| Formula | Symmetry | System | Functional | Remark | Result |
|---|---|---|---|---|---|
| crystalline titanium/a-ZrO$_2$ stack, interfacial oxygen 2 nm⁻² | - | - | ML-DFT (r2SCAN) | a learned potential made the glass | unrelaxed work of separation 4.97 J/m² |
| Y$_2$Cu$_2$O$_5$ | No. 55 | - | ML-DFT (r2SCAN) | - | mean electron effective mass 2.51 m_e |
| Cu$_2$CdSiTe$_2$Se$_2$ | No. 42 | - | ML-DFT (r2SCAN) | - | shear modulus 24.1 GPa |
| C$_{15}$H$_9$Au$_3$P$_2$O$_2$ | No. 149 | - | ML-r2SCAN+rVV10 | - | mean electron effective mass 1.33 m_e |
| Zn$_{16}$Nb$_7$SbN$_{24}$ | No. 6 | $\mathrm{V_{Zn}}^{0}$, Zn-rich | ML-DFT (r2SCAN) | - | formation energy 4.29 eV |
| Tl$_2$RbTe$_3$ | No. 12 | (11$\bar{1}$) surface | ML-DFT (r2SCAN) | - | surface energy 0.16 J/m2 |
| Y$_5$Ru$_2$O$_{12}$ | No. 12 | $\mathrm{Ge_{Y}}$ | ML-r2SCAN with HSE06 band edges | further charges may be stable | transition level above valence band (0/-1) 1.92 eV |
| Sc$_2$GeSe$_4$ | No. 227 | $\mathrm{Mg_{Sc}}$ | an ML model of the study of a defect (r2SCAN+rVV10, against HSE06's band edges) | further charges may be stable | defect's formation energy in mid-gap, under the growth that favours it -0.32 eV |
| Na$_2$NpPuN$_4$ | No. 10 | (11$\bar{2}$) surface | ML-r2SCAN+rVV10 | - | ionization energy 3.23 eV |
| a-Al$_{0.7}$Be$_{0.3}$O$_{1.35}$ on single-layer molybdenum ditelluride | - | - | ML-r2SCAN with hybrid band edges | a learned potential made the glass; this method failed a lab check | electron barrier 2.00 eV |
| C$_{12}$H$_{25}$AlO$_5$ | No. 1 | - | ML-r2SCAN+rVV10 | - | mean electron effective mass 3.5 m_e |
| Yb$_2$MgGe$_2$ | No. 127 | - | ML-DFT (r2SCAN) | - | phonon-limited resistivity at 300 K 30.3 μΩ cm |
| AlVSe$_4$ | No. 12 | - | ML-DFT (r2SCAN) | without LO-TO splitting | highest zone-center phonon frequency 349 cm-1 |
| SrMg$_3$Si$_4$O$_{12}$ | No. 2 | - | ML-DFT (r2SCAN) | - | electronic permittivity 2.74 |
| dihafnium silicide/gallium nitride (000$\bar{1}$) Schottky contact | - | - | ML-r2SCAN with HSE06 band edges | this method failed a lab check | electron barrier 0.79 eV |
| amorphous La$_2$O$_3$-Ta$_2$O$_5$ (molar ratio 52:48) | - | - | ML-r2SCAN with HSE06's shift | a learned potential made the glass; this method failed a lab check | estimated Tauc gap 5.10 eV |
| SrH$_2$As$_4$O$_{12}$ | No. 40 | - | ML-DFT (r2SCAN) | - | hole mass 7.9 m_e |
| Pt$_2$Zn | No. 8 | (110) surface | ML-DFT (LDA) | - | surface energy 1.99 J/m2 |
| Ga3Fe2Bi2Ir2N9 | Pm | - | ML-r2SCAN+U | - | shear modulus 54 GPa |
| Ag(VN)$_2$(PN$_4$)$_2$ | No. 14 | - | ML-hybrid DFT (HSE06) | - | estimated band gap 1.62 eV |
| LiMg$_3$InTe$_5$ | No. 21 | - | ML-DFT (r2SCAN) | - | estimated band gap 2.17 eV |
| BiMgFeO$_5$ | No. 217 | - | ML-r2SCAN+U and HSE06 | - | electronic permittivity 4.28 |
| SnVO3 | R-3 | - | ML-DFT (r2SCAN) | - | formation energy -2.07 eV/atom |
| FeLu$_2$O$_4$ | No. 141 | - | ML-r2SCAN+U and HSE06 | - | electronic permittivity 3.89 |